Values estimated by a neural network for real and hypothetical materials.

We ran ML-r²SCAN+rVV10 with HSE06 band edges on SrCaSi(100) covered by cobalt monosilicide (100) (remark: this method failed a lab check) and found that its E_c − E_F at the interface is 0.51 eV.
When magnesium oxide (100) covered by MgCu2(111) is calculated with ML-r²SCAN+rVV10 with HSE06 band edges (remark: this method failed a lab check), the E_c − E_F at the interface is 2.79 eV.
We ran ML-r²SCAN+rVV10 with HSE06 band edges on I4/mcm W5Si3(110) on Pn-3m Cu2O(110) (remark: this method failed a lab check) and found that its E_c − E_F at the interface is 0.93 eV.
When magnesium cyanamide (01-12) covered by aluminum(100) is calculated with ML-r²SCAN+rVV10 with HSE06 band edges (remark: this method failed a lab check), the E_c − E_F at the interface is 2.02 eV.
When barium ditelluride (112) covered by lanthanum hexaboride (111) is calculated with ML-r²SCAN+rVV10 with HSE06 band edges (remark: this method failed a lab check), the E_c − E_F at the interface is 0.71 eV.
When Pnnm Pd2B(010) on Cm ScAl3N4(010) [wurtzite (11-20)] is calculated with ML-r²SCAN+rVV10 with HSE06 band edges (remark: this method failed a lab check), the E_c − E_F at the interface is 2.77 eV.
We ran ML-r²SCAN+rVV10 with HSE06 band edges on CaNb2O4(010) covered by aluminum(110) (remark: this method failed a lab check) and found that its E_c − E_F at the interface is 1.97 eV.
When cubic zinc sulfide (110) covered by Nb3Te4(10-10) is calculated with ML-r²SCAN+rVV10 with HSE06 band edges (remark: this method failed a lab check), the E_c − E_F at the interface is 1.12 eV.
When cuprous oxide (111) covered by tantalum(110) is calculated with ML-r²SCAN+rVV10 with HSE06 band edges (remark: this method failed a lab check), the E_c − E_F at the interface is 0.76 eV.
We ran ML-r²SCAN+rVV10 with HSE06 band edges on AlGaN2(010) [wurtzite (10-10)] covered by LaZn5(10-10), lattice match 2 (remark: this method failed a lab check) and found that its E_c − E_F at the interface is 1.98 eV.
When P-3m1 Sb2Te(0001) on Fd-3m ZnGa2O4(100) is calculated with ML-r²SCAN+rVV10 with HSE06 band edges (remark: this method failed a lab check), the E_c − E_F at the interface is 0.46 eV.
When I4/mmm MoSi2(101) on P63/mmc SrAgP(10-12), fit 2 is calculated with ML-r²SCAN+rVV10 with HSE06 band edges (remark: this method failed a lab check), the E_c − E_F at the interface is 0.69 eV.
We ran ML-r²SCAN+rVV10 with HSE06 band edges on antiperovskite K3OBr(100) covered by hexagonal carbon(0001) (remark: this method failed a lab check) and found that its E_c − E_F at the interface is 1.75 eV.
When barium orthotitanate (10-1) covered by Nb2AlC(0001) is calculated with ML-r²SCAN+rVV10 with HSE06 band edges (remark: this method failed a lab check), the E_c − E_F at the interface is 1.49 eV.
When Y6WO12(10-11) covered by indium(101) is calculated with ML-r²SCAN+rVV10 with HSE06 band edges (remark: this method failed a lab check), the E_c − E_F at the interface is 0.49 eV.
We ran ML-r²SCAN+rVV10 with HSE06 band edges on bismuth oxyfluoride (001) covered by lithium(100) (remark: this method failed a lab check) and found that its E_c − E_F at the interface is 0.35 eV.
We ran ML-r²SCAN+rVV10 with HSE06 band edges on hexagonal boron nitride (0001) covered by tungsten carbide (11-20) (remark: this method failed a lab check) and found that its E_c − E_F at the interface is 2.76 eV.
We ran ML-r²SCAN+rVV10 with HSE06 band edges on Ca5P3O12F(11-20) covered by hexagonal cobalt(0001) (remark: this method failed a lab check) and found that its E_c − E_F at the interface is 3.54 eV.
We ran ML-r²SCAN+rVV10 with HSE06 band edges on magnesium antimonide (10-11) covered by Zr5Si3(10-10) (remark: this method failed a lab check) and found that its E_c − E_F at the interface is -0.09 eV.
When I4/m Nb5Se4(100) on R-3m YOF(0001) is calculated with ML-r²SCAN+rVV10 with HSE06 band edges (remark: this method failed a lab check), the E_c − E_F at the interface is 2.65 eV.
We ran ML-r²SCAN+rVV10 with HSE06 band edges on magnesium silicon arsenide (110) covered by dysprosium dihydride (111) (remark: this method failed a lab check; 4f levels left out) and found that its E_c − E_F at the interface is 0.54 eV.
When yttrium orthovanadate (100) covered by scandium antimonide (100) is calculated with ML-r²SCAN+rVV10 with HSE06 band edges (remark: this method failed a lab check), the E_c − E_F at the interface is 0.31 eV.
We ran ML-r²SCAN+rVV10 with HSE06 band edges on YCuS2(100) covered by YPt2(111) (remark: this method failed a lab check) and found that its E_c − E_F at the interface is 0.78 eV.
We ran ML-r²SCAN+rVV10 with HSE06 band edges on Nb3N5(001) (Cmcm) covered by PrMg2(100) (remark: this method failed a lab check; 4f levels left out) and found that its E_c − E_F at the interface is 0.00 eV.